* Pr$_{3}$YO$_{6}$ [R$\bar{3}$], Y-site Mg: ML-r²SCAN with HSE06 band edges (remark: further charges may be stable; 4f levels left out) transition level above valence band (0/-1) 1.12 eV
* Au3As [Pnma]: ML-DFT-HSE06 estimated band gap 0.00 eV
* amorphous Al65K22Sr13 oxide: ML-r²SCAN with HSE06's shift (remark: a learned potential made the glass; this method failed a lab check) estimated Tauc gap 5.02 eV
* Pb$_{3}$CoTa$_{2}$O$_{9}$ [P$\bar{3}$m1]: ML-r²SCAN+U bulk modulus 156 GPa
* CuInGe [Cmce]: ML-DFT-r2SCAN shear modulus 28.0 GPa
* amorphous Si58Sr36Ti6 oxynitride with 27% N: ML-DFT-r2SCAN (remark: a learned potential made the glass) estimated gap with tail states 2.61 eV
* a-Al$_{0.54}$Y$_{0.26}$Si$_{0.2}$O$_{1.6}$: ML-DFT-r2SCAN (remark: a learned potential made the glass) formation energy -3.28 eV/atom
* H$_{23}$C$_{10}$N$_{5}$ [P$\bar{1}$]: ML-r²SCAN+rVV10 mean electron effective mass 2.64 electron masses
* Bi$_{4}$Ge$_{3}$Se$_{6}$S$_{6}$ [R3c], Bi antisite on the Ge site, at the allowed chemical potentials that minimize its formation energy: ML-r²SCAN with HSE06 band edges (remark: further charges may be stable) formation energy with Fermi level in mid gap 0.89 eV
* AlGaAs$_{2}$(001) contacted by TiCu$_{2}$Al: ML-DFT-r2SCAN interface energy 0.95 J/m²
* Pm-3m KMgF3(100) on P63mc ZnO(10-10): ML-r²SCAN+rVV10 with HSE06 band edges valence offset (film less substrate) -3.16 eV
* Ag$_{5}$Ir$_{4}$Ge$_{10}$ [P4/mbm], (310) face: ML-BEEF-vdW, on RPBE's structures adsorption energy of CO by BEEF-vdW -1.45 eV
* Lu$_{2}$Zn$_{2}$O$_{5}$ [Pnma], (121) face: ML-DFT-r2SCAN surface energy 1.16 J/m²
* PdP [Pnma], (011) face: ML-RPBE adsorption energy of H by RPBE -0.24 eV
* In0.75Al0.25As0.3125P0.125Sb0.5625/Hg0.3125Mg0.6875S0.125Te0.875 on InAs(001): ML-HSE06 + spin-orbit coupling (remark: this method failed a lab check) electron barrier from the first layer into the second 0.27 eV
* TlIn$_{26}$Sb$_{27}$ [P422]: ML-DFT-r2SCAN electronic permittivity by r2SCAN 15.9
* R-3m Ti8C5(0001) on P63/mmc Li3As(0001): ML-r²SCAN+rVV10 with HSE06 band edges (remark: this method failed a lab check) electron barrier -0.34 eV
* Ba$_{2}$Mg$_{3}$Zr$_{6}$ [Cmmm]: ML-DFT-r2SCAN estimated band gap 0.00 eV
* Tb$_{2}$CdTe$_{4}$ [Pnma], (010) face: ML-DFT-r2SCAN (remark: 4f levels left out) ionization potential 5.56 eV
* ZnMn2B2 [Pmmn]: ML-DFT-r2SCAN formation energy -0.23 eV per atom
* Cd0.3125Mg0.6875S/Si0.28125Ge0.71875 on Si0.25Ge0.75(110): ML-HSE06 + spin-orbit coupling (remark: this method failed a lab check) electron barrier from the first layer into the second -0.06 eV
* Ga$_{12}$CuIr$_{6}$Pd$_{3}$ [I$\bar{4}$]: ML-DFT-r2SCAN bulk modulus 170 GPa
* La$_{3}$AgSiO$_{7}$ [P6$_{3}$]: ML-DFT-r2SCAN mean electron effective mass 1.07 electron masses
* 4H SiC(0001)B on Im-3m Fe(110): ML-r²SCAN+rVV10 (remark: this method failed a lab check) work of separation 4.60 J/m²
* C$_{4}$Rh$_{4}$Cu [I4/mmm]: ML-DFT-r2SCAN shear modulus 100 GPa
* β-(Al$_{x}$In$_{1-x}$)$_{2}$O$_{3}$ (x = 0.75)/β-Al$_{x}$In$_{1-x}$GaO$_{3}$ (x = 0.75) heterostructure (substrate: β-Ga$_{2}$O$_{3}$(001)): an ML model of a dielectric-dependent hybrid + spin-orbit coupling (remark: this method failed a lab check) electron barrier from the first layer into the second -0.36 eV
* NiAs$_{6}$Pd$_{2}$W$_{3}$ [P2/m]: ML-DFT-r2SCAN resistivity at 300 K 45.7 μΩ cm
* β-Al0.75In0.25GaO3/β-Al1.5Ga0.5O3 on β-In0.25Ga1.75O3(010): an ML model of a dielectric-dependent hybrid + spin-orbit coupling (remark: this method failed a lab check) hole barrier from the first layer into the second 0.15 eV
* CoCd/Al$_{2}$O$_{3}$ interface: ML-DFT-r2SCAN (remark: a learned potential made the glass) unrelaxed work of separation 0.49 J/m²
* Ca$_{4}$NiAg [C2/c]: ML-DFT-r2SCAN shear modulus 11.2 GPa
* CdZnTe$_{2}$(001) [zincblende (100)] grown on monoclinic Ga$_{2}$O$_{3}$(100): ML-r²SCAN+rVV10 with HSE06 band edges valence offset (film less substrate) 3.39 eV
* ordered Sc$_{0.125}$Ga$_{0.875}$N [Cm], H interstitial defect: an ML model of the study of a defect (r²SCAN, against HSE06's band edges) (remark: further charges may be stable) defect's formation energy in mid-gap, under the growth that favours it 1.11 eV